Estimated by a model fitted to DFT

Compound  Functional  Remark  Work of separation W_sep [J/m²]
hexagonal Mo2GaC(0001) on a β-W(111) substrate  surrogate r2SCAN+rVV10  -  5.6
orthorhombic PtGe(001) on a cubic FeCo(110) substrate  surrogate r2SCAN+rVV10  -  2.88
wurtzite-derived Mg2PN3(100) on a monoclinic SrGa4O7(100) substrate  surrogate r2SCAN+rVV10  -  1.94
Ta(110)/LiGaO2(100) stack  surrogate r2SCAN+rVV10  this method failed a lab check: a work of adhesion's change between two substrates  2.56
orthorhombic BaPd(010) on a hexagonal NbAu2(10-10) substrate  surrogate r2SCAN+rVV10  -  2.28
zircon-type ZrSiO4(100) on a trigonal BaZnO2(10-10) substrate  surrogate r2SCAN+rVV10  -  1.73
chalcopyrite ZnSnSb2(101) on a monoclinic V2O5(001) substrate  surrogate r2SCAN+rVV10  -  0.82
cubic FeRh(110) on a cubic ScAl3(100) substrate  surrogate r2SCAN+rVV10  -  3.66
Pm-3m TlBr(110) on Fd-3m ZnAl2O4(110)  surrogate r2SCAN+rVV10  -  0.66
orthorhombic CoB(001) on a monoclinic Nb6C5(11-1) substrate  surrogate r2SCAN+rVV10  -  5.15
Im-3m Fe(110) on R-3m KTbS2(10-14)  surrogate r2SCAN+rVV10  this method failed a lab check: work of separation  1.59
monoclinic Ti8Se3(20-1) on a CaCu5-type ThIr5(10-10) substrate  surrogate r2SCAN+rVV10  -  5.69